{"formula": "cubic La2AgY", "sg": "Fm-3m", "xc": "ML-DFT (r2SCAN)", "bulk elastic modulus [GPa]": 39}
{"formula": "Pm-3m LaMg(111) on R-3m BaTiF6(01-12)", "xc": "ML-r2SCAN+rVV10 with HSE06 band edges", "remark": "this method failed a lab check", "n-SBH [eV]": 0.4}
{"formula": "trigonal Sr3Al2P4(01-13) slab", "sg": "P-3m1", "case": "from the bulk band edges", "xc": "ML-hybrid DFT (HSE06)", "IP [eV]": 3.7}
{"formula": "Ca3SnO(110) with a Nb(100) overlayer", "xc": "ML-r2SCAN+rVV10 with HSE06 band edges", "remark": "this method failed a lab check", "n-SBH [eV]": 0.4}
{"formula": "monoclinic Na(NO2)(NO3)4(111) slab", "sg": "P21/c", "xc": "ML-r2SCAN+rVV10", "γ_surf [J m⁻²]": 0.2}
{"formula": "Pb0.5Ca0.5HfO3–Pb0.5Ba0.5SnO3 heterointerface grown on PbZrO3(001)", "xc": "an ML model of a dielectric-dependent hybrid+SOC", "remark": "this method failed a lab check", "hole barrier from Ca0.5Pb0.5HfO3 into Ba0.5Pb0.5SnO3 [eV]": 1.0}
{"formula": "Sc5ZrNi4", "sg": "P4/mmm", "xc": "ML-DFT (r2SCAN)", "plasma frequency [eV]": 4.5}
{"formula": "orthorhombic Ti3ReO(041) slab", "sg": "Cmcm", "xc": "ML-RPBE", "RPBE Ead(CO) [eV]": -2.5}
{"formula": "amorphous Al39Ti30B18Si13 oxide", "xc": "ML-r2SCAN+rVV10", "remark": "a learned potential made the glass", "ΔEf [eV per atom]": -3.1}
{"formula": "Zn on AlGaN2(000-1)", "xc": "ML-DFT (r2SCAN)", "interface energy E_int [J m⁻²]": 1.4}
{"formula": "La2PtO4", "sg": "Cmce", "case": "interstitial O, in the growth that favours it most", "xc": "ML-r2SCAN with HSE06 band edges", "remark": "further charges may be stable", "defect formation enthalpy with the Fermi energy at midgap [eV]": 0.6}
{"formula": "orthorhombic DySc4Tc2IrRh5", "sg": "Cmm2", "xc": "ML-DFT (r2SCAN)", "bulk elastic modulus [GPa]": 172}
{"formula": "monoclinic Sc3Hf3N5", "sg": "C2/m", "xc": "ML-DFT (r2SCAN)", "heat of formation [eV per atom]": -1.9}
{"formula": "monoclinic Ca2GeAs2", "sg": "P21/c", "case": "arsenic vacancy defect (Vac_As)", "xc": "ML-hybrid DFT (HSE06)", "remark": "further charges may be stable", "(0/+) CTL above the VBM [eV]": 0.6}
{"formula": "orthorhombic K3Po2TePSe", "sg": "Pmn21", "xc": "ML-hybrid DFT (HSE06)", "ε∞": 6.6}
{"formula": "Mg4CdSe5", "sg": "P3m1", "xc": "ML-hybrid DFT (HSE06)", "ε∞": 4.6}